compound  method  remark  electron barrier from the first layer into the second [eV]
In0.1875Al0.8125Sb/In0.625Ga0.375As0.625Sb0.375 on InAs0.5625Sb0.4375(001)  ML-HSE06 + SOC  this method failed a lab check  -1.33
In₀.₃₁₂₅Al₀.₃₁₂₅Ga₀.₃₇₅As₀.₅Sb₀.₅/AlP, coherently strained to (001)-oriented GaAs  ML-HSE06 + SOC  this method failed a lab check  -0.44
In₀.₃₇₅Ga₀.₆₂₅As/GaP₀.₅Sb₀.₅, coherently strained to (001)-oriented GaAs  ML-HSE06 + SOC  this method failed a lab check  0.67
In₀.₉₃₇₅Ga₀.₀₆₂₅As₀.₈₇₅P₀.₁₂₅/InAs₀.₂₅P₀.₇₅, coherently strained to (001)-oriented Al₀.₅₆₂₅Ga₀.₄₃₇₅As  ML-HSE06 + SOC  this method failed a lab check  0.29
AlAs₀.₁₈₇₅Sb₀.₈₁₂₅/InAs₀.₈₇₅P₀.₁₂₅, coherently strained to (001)-oriented InP  ML-HSE06 + SOC  this method failed a lab check  -1.01
InAs/In0.3125Ga0.6875As0.625Sb0.375 on GaSb(001)  ML-HSE06 + SOC  this method failed a lab check  0.27
ZnS₀.₃₁₂₅Se₀.₁₈₇₅Te₀.₅/MgS₀.₆₂₅Te₀.₃₇₅, coherently strained to (110)-oriented GaAs  ML-HSE06 + SOC  this method failed a lab check  0.06
AlSb/CdS₀.₆₂₅Te₀.₃₇₅, coherently strained to (001)-oriented ZnTe  ML-HSE06 + SOC  this method failed a lab check  -1.09
Al₀.₃₇₅Ga₀.₆₂₅As₀.₅₆₂₅Sb₀.₄₃₇₅/In₀.₃₁₂₅Ga₀.₆₈₇₅Sb, coherently strained to (110)-oriented In₀.₃₁₂₅Ga₀.₆₈₇₅Sb  ML-HSE06 + SOC  this method failed a lab check  0.31
GaN/In₀.₃₁₂₅Al₀.₆₈₇₅N, coherently strained to (0001)-oriented AlN  ML-HSE06 + SOC  this method failed a lab check  -0.34
Al0.5625Ga0.4375Sb/In0.5625Al0.4375As on InP(001)  ML-HSE06 + SOC  this method failed a lab check  -0.49
InAs0.3125P0.6875/Zn0.6875Mg0.3125Se on ZnSe(001)  ML-HSE06 + SOC  this method failed a lab check  0.53
GaP0.1875Sb0.8125/Cd0.75Mg0.25Te on In0.25Al0.75P(110)  ML-HSE06 + SOC  this method failed a lab check  -0.29
S/AlAs₀.₃₇₅P₀.₆₂₅, coherently strained to (110)-oriented InP  ML-HSE06 + SOC  this method failed a lab check  0.23
Hg0.625Mg0.375Se/Si0.1875Ge0.8125 on Si0.625Ge0.375(001)  ML-HSE06 + SOC  this method failed a lab check  0.84
Al₀.₁₈₇₅Ga₀.₈₁₂₅N/Cd₀.₂₅Zn₀.₇₅O, coherently strained to (10−10)-oriented GaN  ML-HSE06 + SOC  this method failed a lab check  -1.05
Ge/GaAs₀.₈₁₂₅P₀.₁₈₇₅, coherently strained to (001)-oriented GaAs  ML-HSE06 + SOC  this method failed a lab check  0.10
In₀.₃₁₂₅Ga₀.₆₈₇₅Sb/AlSb, coherently strained to (001)-oriented Al₀.₈₁₂₅Ga₀.₁₈₇₅Sb  ML-HSE06 + SOC  this method failed a lab check  0.65
InP0.5Sb0.5/InAs on InP0.25Sb0.75(001)  ML-HSE06 + SOC  this method failed a lab check  -0.48
In₀.₅Ga₀.₅As/In₀.₁₈₇₅Al₀.₁₈₇₅Ga₀.₆₂₅As, coherently strained to (001)-oriented In₀.₁₂₅Al₀.₈₇₅As  ML-HSE06 + SOC  this method failed a lab check  0.33
In₀.₂₅Ga₀.₇₅As₀.₈₇₅Sb₀.₁₂₅/In₀.₄₃₇₅Ga₀.₅₆₂₅As, coherently strained to (001)-oriented InP  ML-HSE06 + SOC  this method failed a lab check  -0.06
In0.75Al0.25As/AlAs0.125Sb0.875 on AlSb(001)  ML-HSE06 + SOC  this method failed a lab check  1.07
In₀.₃₇₅Ga₀.₆₂₅As₀.₇₅P₀.₂₅/Zn₀.₉₃₇₅Mg₀.₀₆₂₅S₀.₃₁₂₅Se₀.₆₈₇₅, coherently strained to (001)-oriented GaAs  ML-HSE06 + SOC  this method failed a lab check  0.35
Hg₀.₆₈₇₅Cd₀.₃₁₂₅Te/Hg₀.₄₃₇₅Cd₀.₅₆₂₅Te, coherently strained to (001)-oriented CdTe  ML-HSE06 + SOC  this method failed a lab check  0.30
Zn₀.₈₁₂₅Mg₀.₁₈₇₅Se/In₀.₆₂₅Ga₀.₃₇₅P, coherently strained to (110)-oriented InP  ML-HSE06 + SOC  this method failed a lab check  -0.24
In₀.₈₁₂₅Ga₀.₁₈₇₅As/MgS, coherently strained to (001)-oriented AlP₀.₆₂₅Sb₀.₃₇₅  ML-HSE06 + SOC  this method failed a lab check  1.21
In0.3125Al0.6875As0.9375Sb0.0625/In0.0625Ga0.9375As on AlAs0.875P0.125(001)  ML-HSE06 + SOC  this method failed a lab check  -0.25
In0.375Al0.625As/GaAs on AlP(001)  ML-HSE06 + SOC  this method failed a lab check  0.27
In0.375Ga0.625P/Al0.875Ga0.125As on GaAs(001)  ML-HSE06 + SOC  this method failed a lab check  -0.04
In₀.₀₆₂₅Al₀.₉₃₇₅Sb/InP, coherently strained to (001)-oriented GaAs  ML-HSE06 + SOC  this method failed a lab check  -0.10
GaAs0.0625P0.3125Sb0.625/In0.4375Ga0.5625As on InP(110)  ML-HSE06 + SOC  this method failed a lab check  -0.65
AlN/In₀.₁₈₇₅Al₀.₄₃₇₅Ga₀.₃₇₅N, coherently strained to (0001)-oriented GaN  ML-HSE06 + SOC  this method failed a lab check  -1.42